Rough figures, taken from calculations and perturbed at random.

The table lists the approximate r2SCAN meta-GGA minimum segregation energy for Hg in the W matrix (T = 750 K) as -2.25 eV.
In the approximate HSE06 + SOC description of the ZnMgSe (81.25% Zn)/CdS heterojunction on GaAs(001), the conduction band offset (CdS relative to Zn0.8125Mg0.1875Se) is about -1.1 eV.
Evaluating the electron Schottky barrier for an Y3Au2/SiGe(110) stack (remark: this method failed its lab check) with approximate r2SCAN with HSE06 band edges gives 0.7 eV.
Entry for the O_N-O_N complex in sinoite (Si2N2O) (remark: the host may rearrange around O_N–O_N(0); the host may rearrange around O_N–O_N(-1)): approximate HSE06 hybrid DFT (0/−) charge transition level below the CBM = 1.07 eV.
Entry for a vertical LaOI/YOI heterostructure of monolayers: approximate r2SCAN+rVV10 with HSE06 band edges conduction band offset (LaOI relative to YOI) = 0.48 eV.
Within the approximate r2SCAN (VASP, on a learned potential's structure, cutoff ev: 450, mesh ang: 32, semicore: True) approximation, the grain boundary segregation energy per defect for Mo Σ3(112) with substitutional O at one expanded GB site in a cell of 2 times the boundary area takes the value -0.24 eV.
The E_a for diffusion that approximate r2SCAN meta-GGA assigns to vanadium migration by the vacancy mechanism in Pt (Fm-3m, fcc, on Pt's site, paired with a vacancy of Pt) (remark: In r2SCAN the guest polarises the host, so that the supercell has 14 Bohr magnetons at the lowest form, and 4 at the saddle) is 1.8 eV.
